Crystal & Symmetry & Case & Functional & Remark & Result \\
\hline
crystalline Re$_3$Ti deposited on amorphous Al$_2$O$_3$ & - & - & ML-DFT (r2SCAN) & a learned potential made the glass; this method failed a lab check & Φ$_m$,eff 4.45 eV \\
BiScTe3 & R3m & C on Bi's site & ML-r²SCAN+rVV10 with HSE06 band edges & further charges may be stable & (0/1−) level relative to the valence band maximum 0.03 eV \\